Estimates for ideal, clean interfaces

P42/mnm MoO2(101) on P4/mmm NbRu(111) by ML-r2SCAN+rVV10 => W_sep 3.35 J m⁻²
Al (001)/HfGeO4 (001) by ML-r2SCAN+rVV10 (remark: this method failed a lab check: a work of adhesion's change between two substrates) => W_sep 1.53 J m⁻²